Estimated by a model fitted to DFT

- wurtzite ZnO, vacancy-mediated Cu diffusion on the Zn sublattice, singly negative: ML-DFT-r2SCAN migration barrier 1.19 eV
- ordered Hf₀.₅Zr₀.₅O₂ [Pc], F-for-O substitution complexed with a Hf-on-O antisite defect, ordered alloy: ML-estimated DFT-HSE06 Eb for F_O• + Hf_O•••• -> (F_O–Hf_O)••••• (energy released on pairing) -0.26 eV
- 3C-SiC, migration of the Cd interstitial, net charge 0: ML-predicted DFT-r2SCAN migration barrier 1.6 eV
- GaN [P63mc], Co migration by the interstitial mechanism, wurtzite, charge 0: ML-predicted DFT-HSE06 migration barrier 0.67 eV
- θ-Al₂O₃, migration of the Te interstitial, net charge 0: ML-estimated DFT-r2SCAN migration barrier 0.35 eV
- Si-I, Na interstitial defect complexed with a vanadium interstitial defect: ML-estimated DFT-HSE06 Eb for Naᵢ• + vanadiumᵢ• -> (Naᵢ–vanadiumᵢ)•• (energy released on pairing) -0.06 eV
- m-HfO₂, Br-for-O substitution complexed with a W-for-Hf substitution: ML-predicted DFT-HSE06 (remark: shallow levels aren't counted) (3−/4−) transition level above the valence band 5.61 eV
- β-Si₃N₄, C-for-Si substitution complexed with a Zr-for-Si substitution: ML-DFT-HSE06 (remark: shallow levels aren't counted) (0/−) acceptor level above the valence band 3.55 eV
- tetragonal SnO, migration of the Mn interstitial, doubly positive: ML-DFT-r2SCAN migration barrier 0.62 eV
- Ga1 In1 O4 Zn1 [P2/m], Ge-for-Ga substitution complexed with a La-for-Ga substitution, ordered alloy: ML-DFT-HSE06 (remark: shallow levels aren't counted) (2+/+) double donor level above the valence band 0.07 eV
- zinc-blende BAs, migration of the Br interstitial, singly negative: surrogate DFT-HSE06 migration barrier 1.54 eV
- zinc-blende GaAs [F4̄3m], Mg-for-Ga substitution complexed with a Cu interstitial defect: estimated DFT-HSE06 Eb for Fermi level at the valence band maximum (energy released on pairing) 0.5 eV
- rutile SnO₂, In-for-Sn substitution complexed with a Si-for-Sn substitution: estimated DFT-HSE06 (remark: shallow levels aren't counted) (+/0) donor level below the conduction band 2.44 eV
- diamond-cubic Ge [Fd3̄m], substitutional Bi dopant complexed with a Cu interstitial defect: estimated DFT-HSE06 Eb for Fermi level at the valence band maximum (energy released on pairing) -0.32 eV
- zinc-blende InP, Cu-for-In substitution complexed with a Ge-for-In substitution: ML-predicted DFT-HSE06 Eb for Cu_In′′ + Ge_In• -> (Cu_In–Ge_In)′ (energy released on pairing) 0.57 eV
- β-Ga₂O₃, Mo-for-Ga substitution complexed with a Li interstitial defect: estimated DFT-HSE06 Eb for neutral defects (energy released on pairing) 0.08 eV